According to ML-DFT (r2SCAN), amorphous iron-zirconium-boron (71 at.% Fe, 18 at.% Zr and 11 at.% B) (remark: a learned potential made the glass; the modulus is about 15% above a fully relaxed glass's) has a Young's modulus of 128 GPa.
According to ML-r²SCAN+rVV10, amorphous Al-doped Ta₂O₅ (21 cation % Al) (remark: a learned potential made the glass) has a Young's modulus of 93 GPa.
According to ML-r²SCAN+rVV10, amorphous Zr-Hf-Al-O (cation ratio Zr:Hf:Al = 49:36:15) (remark: a learned potential made the glass) has a Young's modulus of 144 GPa.
According to ML-r²SCAN+rVV10, amorphous Al/Hf-doped Ta₂O₅ (8 cation % Al and 5 cation % Hf) (remark: a learned potential made the glass) has a Young's modulus of 93 GPa.
According to ML-r²SCAN+rVV10, amorphous Ti-Zr-P-O (cation ratio Ti:Zr:P = 48:32:20) (remark: a learned potential made the glass) has a Young's modulus of 102 GPa.
According to ML-r²SCAN+rVV10, amorphous Si₃₅.₁La₇.₂O₁₁N₄₆.₇ (remark: a learned potential made the glass) has a Young's modulus of 173 GPa.
According to ML-r²SCAN+rVV10, amorphous Ni76Zr24 at 2.180 g/cm³ (remark: a learned potential made the glass) has a Young's modulus of 126 GPa.
At the ML-r²SCAN+rVV10 level, amorphous Mg-doped Bi₂O₃ (21 cation % Mg) (remark: a learned potential made the glass) shows a Young's modulus of 47 GPa.
According to ML-r²SCAN+rVV10, amorphous Al₂₄.₈Zr₁₃.₆Si₂.₉O₃₅.₈N₂₂.₉ (remark: a learned potential made the glass) has a Young's modulus of 162 GPa.
At the ML-DFT (r2SCAN) level, amorphous Zr64B21Ta8W7 (remark: a learned potential made the glass; the modulus is about 15% above a fully relaxed glass's) shows a Young's modulus of 100 GPa.
At the ML-r²SCAN+rVV10 level, amorphous Zn49As36Ga9Sn6 oxide (remark: a learned potential made the glass) shows a Young's modulus of 80 GPa.
According to ML-r²SCAN+rVV10, amorphous B₂₄.₅Si₁₅O₄₇.₈N₁₂.₇ (remark: a learned potential made the glass) has a Young's modulus of 56 GPa.